This document contains no calculations or measurements, only machine-learned estimates of what each named method would give. Some random noise has been added.

For the Cu–Y complex (Cu_i–Y_Si) in zircon (ZrSiO4), the binding energy of the complex (> 0 is attractive) for neutral pair from neutral constituents expected from ML-estimated hybrid DFT (HSE06) is 6.34 eV.
As for the Te2V complex in diamond-cubic Ge (Fd-3m, no. 227) with an interstitial Ti atom attached, the capture energy (drop in energy on adding one neutral interstitial to the neutral cluster) with ML-estimated hybrid DFT (HSE06) comes out at 1.8 eV.
Within the ML-estimated hybrid DFT (HSE06) approximation, the binding energy (positive if they attract) (between neutral defects) for Li on Ge's site next to S on Si's site in zinc-blende SiGe (F-43m, an ordered alloy) takes the value about 3.3 eV.
With the ML-estimated DFT (r2SCAN) functional, the dopant segregation energy (positive if the dopant prefers the semiconductor interior to every interface site) for a single F interstitial at the buried interface of Ni3Si-covered Ge(110) (remark: an idealized interface) works out to about -0.89 eV.
ML-estimated hybrid DFT (HSE06) predicts the pairing energy (neutral defects, isolated defects minus complex) for a N–C defect pair (Nᵢ–C(Ge)) in α-Ge to be about 1.4 eV.
Within the ML-estimated hybrid DFT (HSE06) approximation, the trapping energy (energy released when the neutral cluster binds one more neutral interstitial) for a complex of one vacancy and two Be on adjoining lattice sites in diamond-cubic Ge (No. 227) after capturing a single Ag interstitial takes the value about 3.95 eV.
Result for the Ta adatom and an adsorbed Ta atom in adjacent positions in the single-layer MoSe2 lattice, ML-estimated hybrid DFT (HSE06) level, defect-pair binding energy (all species neutral, positive for attraction): 2.7 eV.
In ML-estimated DFT (r2SCAN), the best-site segregation energy (interface minus semiconductor interior) associated with B at an interstitial site at the plane of contact between IrGe and Si(111) (remark: an idealized interface) is -2.8 eV.
